Y₂K₂In [I4/mmm, No. 139]; ML-r2SCAN; reflectance (550 nm): 47.5 %